These calculated values have been blurred a little, so none is exact

α-quartz SiO2, C at a Si site next to a Cu_i interstitial | approximate HSE06 (remark: the host may rearrange around C_Si–Cu_i(-1); C_Si–Cu_i(-2) can rearrange into a lower defect; the host may rearrange around C_Si–Cu_i(-2); some electrons of C_Si–Cu_i(-2) may be the host's own; C_Si–Cu_i can rearrange into a lower defect) | -1/-2 thermodynamic level (from VBM): 7.94 eV
4H-SiC, P-on-C substitution immediately neighbouring F on the C sublattice | approximate HSE06 (remark: F_C–P_C(+4) may not be converged) | +4/+2 charge-state transition energy above the VBM: -0.04 eV
HfZrO4 [Pc], tantalum replacing a hafnium atom next to an extra, interstitial hydrogen atom, an ordered alloy | approximate HSE06 | (+2/0) level measured from the valence band maximum: 3.77 eV
monoclinic HfO2, complex of Sn occupying one Hf site and substitutional S on the O site at nearest-neighbour separation | approximate HSE06 (remark: a level of S_O–Sn_Hf may be missing) | transition level above valence band (0/-2): 4.75 eV
monoclinic ZrO2, complex of Ga in place of one Zr atom and a vacancy on the O site | approximate HSE06 | +1/-1 thermodynamic level (from VBM): 4.14 eV
wurtzite GaN, Mg on Ga's site next to interstitial F | approximate HSE06 (remark: Mg_Ga–F_i can rearrange into a lower defect) | location of ε(-1/-2) above the valence band edge: 1.44 eV
beta-Ga2O3, S_O substitutional defect next to Zn occupying one Ga site | approximate HSE06 | ε(+3/+1) above the valence band maximum: 1.35 eV